According to ML-r²SCAN, tetragonal Ga3AlP4 (I-42m) has a mean linear CTE at room temperature of 4.8 ppm/°C.
At the ML-r²SCAN, quasi-harmonic to first order level, monoclinic Li4La2Mg2CoCuAg (P2/m) shows a r²SCAN orientation-averaged coefficient of linear thermal expansion at room temperature of 21.0 ppm/°C.
At the ML-r²SCAN, quasi-harmonic to first order level, monoclinic Cs2Cd8Sn2Te5Se6 (C2) shows a r²SCAN orientation-averaged coefficient of linear thermal expansion at room temperature of 11.3 ppm/°C.
According to ML-r²SCAN+rVV10, monoclinic Zn12Cd8Te5S15 (Cc) has a mean linear CTE at room temperature of 6.2 ppm/°C.
At the ML-r²SCAN+rVV10, quasi-harmonic to first order level, MgCd3O4 (P-43m) shows a r²SCAN orientation-averaged coefficient of linear thermal expansion at room temperature of 2.5 ppm/°C.
At the ML-r²SCAN, quasi-harmonic to first order level, tetragonal PbSeO3 (P41) shows a r²SCAN orientation-averaged coefficient of linear thermal expansion at room temperature of 16.9 ppm/°C.
At the ML-r²SCAN, quasi-harmonic to first order level, triclinic C13H11NO4 (P-1) shows a r²SCAN orientation-averaged coefficient of linear thermal expansion at room temperature of 20.3 ppm/°C.
At the ML-r²SCAN, quasi-harmonic to first order level, orthorhombic Hf6ScAl2WN13 (Pmn21) shows a r²SCAN orientation-averaged coefficient of linear thermal expansion at room temperature of 5.3 ppm/°C.
At the ML-r²SCAN level, cubic TiSi (P213) shows a mean linear CTE at room temperature of 8.7 ppm/°C.
At the ML-r²SCAN level, Li4Ni16O21 (P-1) shows a mean linear CTE at room temperature of 10.3 ppm/°C.
According to ML-r²SCAN, rhombohedral Ti5Al2N3 (R-3m) has a mean linear CTE at room temperature of 7.5 ppm/°C.
At the ML-r²SCAN level, hexagonal ZrMn26Si6B2 (P6/mmm) shows a mean linear CTE at room temperature of 12.9 ppm/°C.